Machine-learning estimates for real and hypothetical materials:

With ML-r2SCAN+rVV10, we obtain for ML arsenene on a Tl(10-10) electrode an unrelaxed work of adhesion of 0.42 J/m².
With ML-r2SCAN+rVV10, we obtain for ML BiOBr on a TaC(100) electrode an unrelaxed work of adhesion of 0.47 J/m².
With ML-r2SCAN+rVV10, we obtain for ML ZrS₂ on a PdTe₂ electrode an unrelaxed work of adhesion of 0.26 J/m².
Calculations on monolayer Bi2Se3 on Sn(100) with ML-r2SCAN+rVV10 yield an unrelaxed work of adhesion of 0.40 J/m².
With ML-r2SCAN+rVV10, we obtain for ML BiOI on a Mg(10-10) electrode an unrelaxed work of adhesion of 0.33 J/m².
With ML-r2SCAN+rVV10, we obtain for ML SnO on a 1T-TaS₂ electrode an unrelaxed work of adhesion of 0.24 J/m².
With ML-r2SCAN+rVV10, we obtain for monolayer α-In2Se3 (tetrahedral In down) on Td-MoTe2 an unrelaxed work of adhesion of 0.24 J/m².
With ML-r2SCAN+rVV10, we obtain for monolayer HfS2 on Ir(110) an unrelaxed work of adhesion of 2.07 J/m².
Calculations on ML PtSe₂ on a ZrTe₂ electrode with ML-r2SCAN+rVV10 yield an unrelaxed work of adhesion of 0.26 J/m².
Calculations on ML ZrSe₃ on a Sb(01-12) electrode with ML-r2SCAN+rVV10 yield an unrelaxed work of adhesion of 0.47 J/m².
With ML-r2SCAN+rVV10, we obtain for ML WS₂ on a Cu(110) electrode an unrelaxed work of adhesion of 0.97 J/m².
Calculations on monolayer PtSe2 on TiN(110) with ML-r2SCAN+rVV10 yield an unrelaxed work of adhesion of 1.72 J/m².